A fitted model's guesses for materials that may not exist (not simulated directly).

[ML-r²SCAN] HfV8Sn3O28 in P-1: clamped-ion dielectric permittivity ε(∞) = 3.71
[ML-HSE06] Ti2NiLa2O8 in P-4m2, No. 115: clamped-ion dielectric permittivity ε(∞) = 4.63
[ML-r²SCAN and r²SCAN+rVV10] Sn5Cd4MnCa2Ba2Se14 in Pc, No. 7: clamped-ion dielectric permittivity ε(∞) = 8.1
[ML-PBEsol+U] HGaO4 in C2/c, No. 15: clamped-ion dielectric permittivity ε(∞) = 2.83
[ML-r²SCAN] Zn2HfSiC2O2 in Cmc2_1, No. 36: clamped-ion dielectric permittivity ε(∞) = 6.64
[ML-r²SCAN] Au3Rb10K5I6O6 in P-1, No. 2: clamped-ion dielectric permittivity ε(∞) = 3.03
[ML-r²SCAN] GeTe in P6_422, No. 181: electronic contribution to the dielectric constant from r2SCAN = 25.3
[ML-r²SCAN and r²SCAN+rVV10] Zr3As2Pb3WO15 in P-1, No. 2: clamped-ion dielectric permittivity ε(∞) = 4.72
[ML-r²SCAN+U and HSE06] Ca4MnNiSb2O12 in P2: clamped-ion dielectric permittivity ε(∞) = 4.38
[ML-r²SCAN+U and HSE06] Ti(VO)2(NO4)2·4H2O in I4/m, No. 87: clamped-ion dielectric permittivity ε(∞) = 3.02
[ML-r²SCAN] NbInSrBaO6 in F-43m, No. 216: electronic contribution to the dielectric constant from r2SCAN = 4.40
[ML-r²SCAN] BaCuAlSi2S7 in P31: electronic contribution to the dielectric constant from r2SCAN = 5.20
[ML-r²SCAN] Li3GaAs2 in I-42d: electronic contribution to the dielectric constant from r2SCAN = 8.9
[ML-r²SCAN] Ba6PdO8 in Fm-3m: clamped-ion dielectric permittivity ε(∞) = 4.32
[ML-HSE06, on the structure from r²SCAN+U] MnFeF5·2H2O in Imma, No. 74: clamped-ion dielectric permittivity ε(∞) = 2.34
[ML-r²SCAN] Nb2O5 in P2_12_12, No. 18: electronic contribution to the dielectric constant from r2SCAN = 5.24